# Machine-learning estimates for materials that may not exist

compound  space group  system  method  median lifetime (heat carriers) [ps]
NaCaMn3Sb3  P213  at 300 K  ML-r2SCAN+rVV10  13.7
yttrium thiophosphate  No. 180  at 300 K  ML-DFT-r2SCAN  10.8
Ba4SbPO  I4mm  at 300 K  ML-r2SCAN+rVV10  6.1
Al2SrAs2  No. 14  at 300 K  ML-r2SCAN+rVV10  18.0
Pt9Hf3K6S19  No. 166  at 300 K  ML-DFT-r2SCAN  13.7
GaBe2CuTe4  No. 121  at 300 K  ML-r2SCAN+rVV10  80
CoSnTeO6  P-31c  at 300 K  ML-r2SCAN+U  12.9
LiNaO  No. 166  at 300 K  ML-r2SCAN+rVV10  2.31
Ag2GaBO4  I-4  at 300 K  ML-DFT-r2SCAN  2.55
Be3CdTe2Se2  P-31m  at 300 K  ML-DFT-r2SCAN  17.5
LaOS  Cmce  at 300 K  ML-DFT-r2SCAN  9.9
RuCoRa3O6  No. 15  at 300 K  ML-r2SCAN+U  12.0
GaInMg2O5  No. 194  at 300 K  ML-DFT-r2SCAN  16.2
Gd3Ga5O12  Ia-3d  at 300 K  ML-DFT-r2SCAN  30.3
Y3MnAlS7  R32  at 300 K  ML-DFT-r2SCAN  9.2
Pd2FrS3  No. 166  at 300 K  ML-r2SCAN+rVV10  10.2
Zr3Mg2O8  No. 186  at 300 K  ML-r2SCAN+U  13.8
Gd2Pt2Se7  Fd-3m  at 300 K  ML-r2SCAN+U  36.1
Eu7Cl2H12  No. 174  at 300 K  ML-DFT-r2SCAN  16.8
ordered Mg0.2Zn0.8S  No. 156  at 300 K  ML-DFT-r2SCAN  72
HfCr4S8  No. 216  at 300 K  ML-DFT-r2SCAN  36.9
BaCu2GeSe2S2  No. 42  at 300 K  ML-DFT-r2SCAN  14.1
C7H8O3  No. 2  at 300 K  ML-r2SCAN+rVV10  3.92
lithium scandate  No. 141  at 300 K  ML-DFT-r2SCAN  5.9
PuCr2TeO6  P1  at 300 K  ML-r2SCAN+U  17.6
MnPrGeN5  No. 2  at 300 K  ML-r2SCAN+U  13.1
Ca3GeO5  No. 186  at 300 K  ML-DFT-r2SCAN  5.3
Fe3GaBa4Rb4O12  No. 64  at 300 K  ML-r2SCAN+U  5.9
LaZn2PN4  I-42m  at 300 K  ML-DFT-r2SCAN  18.9
PbP2Se3S3  R3  at 300 K  ML-r2SCAN+rVV10  19.6
SnLa2NiO6  No. 146  at 300 K  ML-DFT-r2SCAN  11.0
Sc5Y3O12  No. 230  at 300 K  ML-DFT-r2SCAN  6.4